Estimates for ideal, clean interfaces

surrogate r²SCAN+rVV10 predicts that a film of cubic ThNiSn (110) on tetragonal SnO₂ (100) has a W_sep of 2.47 J/m^2.

surrogate r²SCAN+rVV10 predicts that a film of orthorhombic CaSO₄ (001) on tetragonal ZrSiO₄ (100) has a W_sep of 0.5 J/m^2.

surrogate r²SCAN+rVV10 predicts that P63/mmc Lu(10-10) on Pnnm CrB4(100) has a W_sep of 5.18 J/m^2.

surrogate r²SCAN+rVV10 predicts that a film of cubic LuIr₂ (100) on cubic KBr (100) (remark: this method failed a lab check: work of separation) has a W_sep of 0.59 J/m^2.

surrogate r²SCAN+rVV10 predicts that a film of tetragonal CuInSe₂ (101) on orthorhombic Zn₂PN₃ (100) has a W_sep of 0.7 J/m^2.

surrogate r²SCAN+rVV10 predicts that a film of orthorhombic PtSi (100) on hexagonal MoN (101̄0) has a W_sep of 2.73 J/m^2.

surrogate r²SCAN+rVV10 predicts that a film of hexagonal Nb₃S₄ (101̄0) on trigonal PtSe₂ (0001) has a W_sep of 1.16 J/m^2.

surrogate r²SCAN+rVV10 predicts that Be(0001) on Pd2Si(11−21) (Fe2P structure) (remark: this method has passed no lab check, and failed one on pairs that react) has a W_sep of 2.81 J/m^2.